Please note that all values here are machine-learned estimates of the indicated method's results, not actual calculations or measurements. Some random noise has been added.

Our estimated DFT-HSE06 estimate of the overall binding energy for the dopant-decorated vacancy BeZnV in α-Ge (remark: all defects neutral) is 1.30 eV.
Estimated DFT-HSE06 binding energy (positive if they attract) (between neutral defects) for a F–B defect pair (FGe–BGe) in zincblende SiGe (ordered alloy): 0.79 eV.
Q: What is the estimated DFT-HSE06 binding energy (positive if they attract) (between neutral defects) for Zr on Ge's site next to interstitial Hf in diamond-cubic Ge (Fd-3m)? A: 2.2 eV.
In the estimated DFT-HSE06 description of the defect in diamond cubic Si (Fd-3m) made by adding Cl at an interstitial site to a single BV defect (remark: all defects neutral), the interstitial trapping energy is 4.4 eV.
